Rough figures, taken from calculations and perturbed at random

fluorite-type CaF2, S(i) diffusion, q=-2
functional: approximate r2SCAN meta-GGA
remark: r2SCAN's barrier changed by -0.87 eV from the smaller supercell to the larger, so it may not be converged in the cell's size; In r2SCAN a form with the displaced host atom further from the guest, or the host further rearranged, lies up to 0.8 eV below the lowest compact form; The lowest form's or the saddle's largest moves, in the smaller cell and then in HSE06, add up to over 0.8 Å, so HSE06's value is less sure
ΔEm for migration in the (1 1 1) plane: 0.16 eV

α-quartz SiO2, Sn(i) diffusion, q=0
functional: approximate r2SCAN meta-GGA
remark: r2SCAN's barrier changed by +0.57 eV from the smaller supercell to the larger, so it may not be converged in the cell's size; The lowest form's or the saddle's largest moves, in the smaller cell and then in HSE06, add up to over 0.8 Å, so HSE06's value is less sure
migration barrier Em in the [0 0 1] direction: 1.18 eV

wurtzite BeO, Cr(i) diffusion, q=+3, unpaired electrons: 3
functional: approximate HSE06 hybrid DFT
ΔEm for migration in the (0 0 1) plane: 1.9 eV

ZrO2 [P42/nmc], Cu migration by the interstitial mechanism, tetragonal, charge +1
functional: approximate r2SCAN meta-GGA
remark: r2SCAN's barrier changed by -1.79 eV from the smaller supercell to the larger, so it may not be converged in the cell's size; With this defect the whole of the smaller supercell can distort from the tetragonal structure, and fall in r2SCAN by 0.7 eV; The lowest form's or the saddle's largest moves, in the smaller cell and then in HSE06, add up to over 0.8 Å, so HSE06's value is less sure
migration energy (Em) for three-dimensional transport: 1.66 eV

rhombohedral YOF, Ca–vacancy pair moving on the Y sublattice, q=-4
functional: approximate r2SCAN meta-GGA
remark: The guest and the vacancy have formal charges of one sign, so they may repel, and be kept together only by the definition
ΔEm for migration in the (0 0 1) plane: 3.62 eV

zinc-blende ZnS, Sb(i) diffusion, q=+1
functional: approximate HSE06 hybrid DFT
migration energy (Em) for three-dimensional transport: 1.35 eV

rutile GeO2, As(i) diffusion, q=+3
functional: approximate HSE06 hybrid DFT
migration barrier Em in the [0 1 0] direction: 1.47 eV

SiC [P63mc], Ag migration by the interstitial mechanism, 4H, charge +1
functional: approximate HSE06 hybrid DFT
ΔEm for migration in the (0 0 1) plane: 0.41 eV

orthorhombic Si2N2O, Zr(i) diffusion, q=+2, unpaired electrons: 2
functional: approximate r2SCAN meta-GGA
migration barrier Em in the [0 0 1] direction: 1.45 eV

hexagonal BN, Ti(i) diffusion, q=+2, unpaired electrons: 2
functional: approximate r2SCAN meta-GGA
ΔEm for migration in the (0 0 1) plane: 0.75 eV

garnet Al5Y3O12, As(i) diffusion, q=-1
functional: approximate r2SCAN meta-GGA
remark: In r2SCAN a form with the displaced host atom further from the guest, or the host further rearranged, lies up to 0.4 eV below the lowest compact form; The lowest form's or the saddle's largest moves, in the smaller cell and then in HSE06, add up to over 0.8 Å, so HSE06's value is less sure
migration energy (Em) for three-dimensional transport: 0.92 eV